Estimates, from a fitted model

Columns: ML-estimated static dielectric constant; ML-estimated band gap [eV]; ML-estimated ΔH_f [eV/atom]; ML-estimated Debye characteristic temperature [K]
SrH5C3SO6, 5.8 4.45 -1.22 327
Na2Mn3Se4O12, 8.7 4.14 -1.51 328
CuGePbO4, 13.6 2.43 -1.43 289
CaTi2BaO6, 594 3.43 -3.45 497
BaTa2B2O9, 27.2 4.00 -3.03 392
LaVTiO6, 21.5 2.91 -3.16 429
Cr3Cd2Te3O17, 13.2 2.06 -1.55 404
Al2Ti2CrO10, 12.0 2.79 -2.94 633
Rb3MnS3, 7.5 2.00 -1.28 178
Ca3Ni3B2WO12, 14.8 3.13 -2.44 468
CsBiSi2O6, 9.7 4.23 -2.50 302
K5ZrCl3O12, 7.5 5.89 -1.36 284
Al3Ba3Ge2O14Sb, 10.2 4.91 -2.86 436
orthorhombic Cr2SnO4 (Fddd), 15.9 2.11 -2.05 416
BBr, 4.84 4.46 -0.33 173
TiV2O7, 22.5 2.35 -2.61 435
K5TlO4, 9.2 2.22 -1.33 246
Ce2Fe2Bi2O9, 29.0 1.92 -2.32 331
YTiSbO6, 17.9 3.49 -2.89 511
Rb3TmBe2F10, 5.7 10.02 -3.61 268
Cr0.6Fe0.4GeS3, 11.3 1.22 -0.64 292
La2Zr3SrO10, 26.6 5.08 -3.79 496
SrScInP2O9, 10.0 4.75 -2.94 476
Ba3Fe2O6, 16.3 2.45 -2.48 339